According to ML-DFT-HSE06, a (331)-oriented surface of rubidium hexafluorogermanate (Rb2GeF6) (#225) (from the bulk band edges) has a valence band maximum below the vacuum level of 10.34 eV.

At the ML-DFT-r2SCAN level, a (110)-oriented NaO6SbW surface (#74) (from the bulk band edges) shows a valence band maximum below the vacuum level of 7.52 eV.

At the ML-DFT-r2SCAN level, a (111)-oriented MgO6Pb2Te surface (#225) (from the bulk band edges) shows a valence band maximum below the vacuum level of 5.34 eV.

At the ML-DFT-HSE06 level, the (012) surface of BaAlF5 (P212121) (from the bulk band edges) shows a valence band maximum below the vacuum level of 10.30 eV.

At the ML-DFT-HSE06 level, the (211) surface of CoGaS (P213) (from the bulk band edges) shows a valence band maximum below the vacuum level of 5.42 eV.

At the ML-DFT-r2SCAN level, a (010)-oriented Ca2O4Ti surface (#62) (from the bulk band edges) shows a valence band maximum below the vacuum level of 6.00 eV.

According to ML-DFT-HSE06, a (201)-oriented AlBaCuP2 surface (#90) (from the bulk band edges) has a valence band maximum below the vacuum level of 4.02 eV.

According to ML-DFT-HSE06, a (10-10)-oriented Cu3NiO9Ta2 surface (#194) (from the bulk band edges) has a valence band maximum below the vacuum level of 7.11 eV.

According to ML-DFT-r2SCAN, a (101)-oriented BaCu2La2O6 surface (#139) (from the bulk band edges) has a valence band maximum below the vacuum level of 3.72 eV.

According to ML-DFT-r2SCAN, the (116) surface of Ba2NdCu2NbO8 (I4/mcm) (from the bulk band edges) (remark: 4f levels left out) has a valence band maximum below the vacuum level of 5.11 eV.

At the ML-DFT-r2SCAN level, a (100)-oriented surface of molybdic oxide (MoO3) (#2) (from the bulk band edges) shows a valence band maximum below the vacuum level of 8.45 eV.

According to ML-DFT-HSE06, a (112)-oriented CaF4Zn surface (#88) (from the bulk band edges) has a valence band maximum below the vacuum level of 10.29 eV.

At the ML-DFT-HSE06 level, a (101)-oriented AgF4Sr surface (#140) (from the bulk band edges) shows a valence band maximum below the vacuum level of 8.20 eV.

According to ML-DFT-r2SCAN, a (010)-oriented surface of magnesium orthogermanate (Mg2GeO4) (#74) (from the bulk band edges) has a valence band maximum below the vacuum level of 6.36 eV.

At the ML-DFT-HSE06 level, a (10-1)-oriented BaSrTe4Ti surface (#11) (from the bulk band edges) shows a valence band maximum below the vacuum level of 4.43 eV.

According to ML-DFT-HSE06, a (010)-oriented BaCoO6Rh surface (#1) (from the bulk band edges) has a valence band maximum below the vacuum level of 6.22 eV.